Estimated by a model fitted to DFT

- Al2O3, Ta on Al moving with a neighbouring V_Al in charge state -1, corundum: ML-estimated r2SCAN rate-limiting migration barrier 2.77 eV
- monoclinic HfO2, Sc on the Hf sublattice as a nearest neighbour of Fe at an interstitial site: ML-predicted HSE06 defect-pair binding energy for Sc_Hf(-1) + Fe_i(+4) → Sc_Hf–Fe_i(+3) 1.48 eV
- HfZrO4 (Pc), zinc in place of one zirconium atom paired with a N_i interstitial, an ordered alloy: ML-HSE06 (remark: shallow levels aren't counted) 0/-1 level, VBM-referenced 2.6 eV
- zinc-blende InP, Zr on the In site next to an In vacancy: ML-HSE06 fixed-charge binding energy (q = -1) 0.77 eV
- wurtzite GaN, C_Ga substitution paired with interstitial lithium: ML-estimated HSE06 binding energy with the Fermi level at the valence band's top 0.16 eV
- 4H-SiC, Pd in place of one C atom next to Si replacing a C atom: ML-estimated HSE06 charge-conserving binding energy for Pd_C(+1) + Si_C(0) → Pd_C–Si_C(+1) 0.55 eV
- silicon, 1NN complex of the Cu_i defect with one Li atom in an interstitial position: surrogate HSE06 (remark: shallow levels aren't counted) transition level for +1/0 relative to the VBM 0.93 eV
- diamond, copper atom at an interstitial site beside a C_i interstitial: surrogate HSE06 fixed-charge binding energy for C_i(0) + Cu_i(0) → C_i–Cu_i(0) 3.78 eV
- α-quartz SiO2, Ag_Si-O_i complex: ML-predicted HSE06 (remark: shallow levels aren't counted) transition level above valence band (-1/-2) 3.82 eV